1. PbHfO3/LaAl0.75Sc0.25O3 heterojunction, pseudomorphic on Ba0.5Pb0.5Zr0.5Ti0.5O3(001): an ML model of a dielectric-dependent hybrid with spin–orbit coupling (remark: this method failed a lab check) ΔE_v (first layer relative to the second layer) 0.71 eV